Values estimated by a neural network for real and hypothetical materials

amorphous Ca17.1Si15.8Ta4.6B4.2O42N16.3 by ML-r2SCAN+rVV10 (remark: a learned potential made the glass) -> dens. 3.6 g/cc
Mn6SnWS8 (manganese tin tungsten sulfide) (space group P-4m2) by ML-HSE -> estimated band gap 0.6 eV
Be11Cs7SeTe24Tm7 (space group P-1), calculated at 300 K by ML-r2SCAN+rVV10 -> κ_lat without phonon-isotope scattering 0.6 W m⁻¹ K⁻¹
Li3ThGe2 (lithium thorium germanide) (space group P-3m1) by ML-r²SCAN -> plasma frequency ωp 2.3 eV